We used a machine-learned model to estimate what the named method would give for every value below; these are not calculations or measurements. Some random noise has been added.

Entry for Ni(111) bonded to corundum-type Al2O3(11-20) with 0.50 ML of C in between (remark: this method failed a lab check: a work of adhesion's change between two substrates): estimated r2SCAN+rVV10 relaxed adhesion energy (work per area to split the interface, minimized over which surface keeps the impurity) = about 1.08 J/m2.
For the relaxed separation work for NaCl(110) (rock salt structure) covered first with 0.17 ML of Cl and then with Fe(110) (remark: not checked against measurements), the estimated r2SCAN value is about 0.0 J/m².
For a film of Re(0001) on zircon-type YVO4(100) with C at a coverage of 0.43 ML at the interface (remark: this method failed a lab check: a work of adhesion's change between two substrates), the separation energy per unit area (after relaxation, impurity kept on the side that minimizes the energy) at the estimated r2SCAN+rVV10 level of theory is 0.6 J/m².
The predicted work of separation (relaxed, with the impurity staying on whichever surface gives the lower energy) for an interface holding H at 1/2 monolayer coverage between W(110) and TiN(110) (rock salt structure) (remark: not checked against measurements), using estimated r2SCAN, is 2.5 J/m2.
Estimated r2SCAN separation energy per unit area (after relaxation, impurity kept on the side that minimizes the energy) for Co(0001) on rock salt-type TaN(110) with 9.2 O atoms per square nanometre between them (remark: not checked against measurements): about 1.05 J/m².
If you need the separation energy per unit area (after relaxation, impurity kept on the side that minimizes the energy) for an interface holding 3.9 atoms of C per square nanometre between Bi(0001) and rock salt-type VC(001) (remark: this method has passed no lab check, and failed one on pairs that react), estimated r2SCAN+rVV10 gives 0.7 J/m².
The estimated r2SCAN+rVV10 value of the relaxed separation work for an overlayer of Sb(0001) on CuAl2-type Ta2Si(101) with F at 14.3 atoms per nm² at the buried interface (remark: this method has passed no lab check, and failed one on pairs that react) is 0.40 J/m².
Modelling Sb(0001) on TiSi(210) (FeB structure) with 11.0 H atoms per square nanometre trapped beneath the film (remark: this method has passed no lab check, and failed one on pairs that react) with estimated r2SCAN+rVV10, one finds that the interfacial work of separation is 0.6 J/m².
Our estimated r2SCAN estimate of the work of separation for Na(110) bonded to litharge-type SnO(001) with 9.6 atoms/nm² of P in between (remark: not checked against measurements) is about 0.1 J/m2.
